Surrogate-model predictions.

ML-r2SCAN+rVV10 with HSE06 band edges gives MoTe$_2$(0001) (P6$_3$/mmc) grown on Ag$_2$ZnSnS$_4$(001) (I$\bar{4}$2m) a valence band offset E$_v$(MoTe$_2$) − E$_v$(Ag$_2$ZnSnS$_4$) of -0.08 eV.
ML-r2SCAN meta-GGA gives melt-quenched amorphous 71.2La$_2$O$_3$·21.2Ga$_2$O$_3$·7.7WO$_3$ (remark: a learned potential made the glass) a static relative permittivity of 23.2.
ML-r2SCAN+rVV10 gives Cs$_2$Rb$_4$Sn$_3$Se$_6$O$_3$ (P2$_1$/c) a m$_h$ of 7.1 mₑ.
ML-r2SCAN meta-GGA predicts that Ir dissolved in Ti at 450 K has a ΔG$_{seg}$ (bulk → GB) of -0.54 eV.
an ML model of a dielectric-dependent hybrid + spin-orbit coupling predicts that Ba$_{0.5}$Pb$_{0.5}$HfO$_3$/SrSnO$_3$, coherently strained to (001)-oriented Sr$_{0.5}$Pb$_{0.5}$Zr$_{0.5}$Ti$_{0.5}$O$_3$ (remark: this method failed a lab check) has a valence band offset E$_v$(Ba$_{0.5}$Pb$_{0.5}$HfO$_3$) − E$_v$(SrSnO$_3$) of 1.17 eV.
ML-r2SCAN+rVV10 gives a film of Nb$_3$Si$_2$(100) (P4/mbm) on NaN$_3$(01$\bar{1}$2) (R$\bar{3}$m) (remark: this method failed a lab check) a work of interfacial separation of 1.22 J m⁻².
ML-r2SCAN+rVV10 predicts that the (110) facet of K$_2$P$_3$ (C2/m) has a surface formation energy of 0.39 J m⁻².
ML-r2SCAN+rVV10 gives a film of Mo$_3$Te$_4$(10$\bar{1}$1) (R$\bar{3}$) on 6H SiC(10$\bar{1}$0) (remark: this method failed a lab check) a work of interfacial separation of 1.52 J m⁻².
ML-HSE06 hybrid DFT predicts that CsPbPO4 (Pnma) has an estimated band-gap energy of 5.23 eV.
ML-r2SCAN meta-GGA gives a-Zr$_{39}$Ti$_{37}$Fe$_{24}$ (remark: a learned potential made the glass; the modulus is about 15% above a fully relaxed glass's) a modulus of elasticity of 76 GPa.
ML-r2SCAN+rVV10 with HSE06 band edges gives TiAl(101) on HfSiO4(101) (zircon structure) an n-type barrier height of 2.83 eV.
ML-r2SCAN meta-GGA predicts that V3In2Si2 (R-3m) has an estimated band-gap energy of 0.00 eV.
ML-r2SCAN+rVV10 with HSE06 band edges predicts that interstitial C in C2H7N3O3 (Pna21) (remark: further charges may be stable) has a (-/0) thermodynamic transition level above the valence band edge of 3.51 eV.
ML-r2SCAN+rVV10 with HSE06 band edges gives AlSb(110) (F$\bar{4}$3m) grown on ZrOS(100) (P2$_1$3) a valence band offset E$_v$(AlSb) − E$_v$(ZrOS) of 2.25 eV.
ML-r2SCAN+rVV10 predicts that melt-quenched amorphous Nb$_{36}$Ga$_{11}$In$_{11}$S$_{42}$ (remark: a learned potential made the glass) has an energy of formation from the elements of -0.64 eV atom⁻¹.
ML-r2SCAN meta-GGA predicts that Sr$_2$Pd$_4$BiSb$_3$ (P$\bar{4}$m2) has a ΔE$_f$ of -0.77 eV atom⁻¹.